Machine-learning estimates, not calculations

At the surrogate r2SCAN level, Lu migration by the interstitial mechanism in LiTaO3 [R3c] (rhombohedral, charge +3) shows a migration enthalpy of 3.19 eV.
According to ML-predicted HSE06, Ca on Ge moving with a neighbouring V_Ge in the -6 charge state in GeO2 (rutile) has a migration barrier of 2.49 eV.
At the ML-estimated r2SCAN level, O-site Br with an adjacent O vacancy in the -1 charge state in bixbyite Sc2O3 shows a migration energy of 3.16 eV.
According to ML-estimated HSE06, Co on interstitial sites in the +1 charge state in Cu2O (cuprite) has a long-range migration barrier of 0.59 eV.
At the estimated r2SCAN level, Zn migration by the vacancy mechanism in SiC [P63mc] (4H, on C's site, paired with a vacancy of C, charge +2) shows a rate-limiting migration barrier of 4.31 eV.
At the ML-predicted HSE06 level, Si_Zn bound to a nearest-neighbour Zn vacancy in charge state -2 in ZnTe (zinc-blende) shows a hopping barrier for long-range diffusion of 1.7 eV.
At the ML-estimated HSE06 level, vacancy-mediated Ge_Be (V_Be partner), q = -2 in wurtzite BeO shows a kinetic barrier to long-range diffusion of 2.24 eV.
According to ML-estimated r2SCAN, Si_Ga–V_Ga pair, q = -2 in GaSb [F-43m] (zinc-blende) has a migration barrier of 1.84 eV.
At the ML-estimated HSE06 level, Cr_int carrying total charge 0 in Ge (diamond-cubic) shows a long-range migration barrier of 0.55 eV.
At the ML-r2SCAN level, vacancy-mediated Na_Ti (V_Ti partner) in Ti [P63/mmc] (hcp) shows a migration enthalpy of 0.94 eV.
According to surrogate r2SCAN, Nb migration by the interstitial mechanism in SnO2 [P42/mnm] (rutile, charge +2) has a rate-limiting migration barrier of 1.53 eV.
At the ML-estimated r2SCAN level, the 0 state of mobile interstitial Ge in GaP [F-43m] (zinc-blende) shows a rate-limiting migration barrier of 0.69 eV.